# Predictions of a model fitted to DFT (not calculations)

We ran ML-r2SCAN meta-GGA on CaFe2O4-type CdRh$_2$O$_4$ (remark: without LO-TO splitting) and found that its highest Γ-point phonon frequency is 657 cm-1.

When the $\mathrm{P_{S}}$ defect in Bi$_4$B$_2$S$_3$O$_7$ (P31m, #157) is calculated with an ML model of the study of a defect (r²SCAN, against HSE06's band edges) (remark: further charges may be stable), the defect formation energy at mid-gap under the most favorable growth conditions is 3.1 eV.

We ran ML-r2SCAN meta-GGA on CsGaSiH3F3 (P-1) and found that its effective mass (holes) is 2.0 m_0.

When GaFe$_2$Pd$_4$Rh$_4$ (C2/m, #12) is calculated with ML-r2SCAN meta-GGA, the predicted band-gap energy is 0.0 eV.

When a-SiO$_2$/a-HfO$_2$ (oxide layer: 75% Gd + 25% V) is calculated with ML-r2SCAN meta-GGA (remark: a learned potential made the glass; this method failed a lab check; the HfO2 is largely crystalline), the gate threshold voltage shift is -0.34 V.

When β-Al1.25Ga0.75O3/β-Al0.75In0.25GaO3 on β-AlIn0.5Ga0.5O3(001) is calculated with an ML model of a dielectric-dependent hybrid + spin-orbit coupling (remark: this method failed a lab check), the CBM of β-Al$_{0.75}$In$_{0.25}$GaO$_3$ relative to β-Al$_{1.25}$Ga$_{0.75}$O$_3$ is -0.6 eV.

We ran ML-r²SCAN+rVV10 with HSE06 band edges on 1L-PtSe$_2$ supported on Sc(10$\bar{1}$0) (remark: this method failed a lab check) and found that its E$_c$ − E$_F$ at the interface is 1.6 eV.

We ran ML-r²SCAN+rVV10 on C$_{13}$H$_9$ClFNO (Cc, #9) and found that its predicted band-gap energy is 3.1 eV.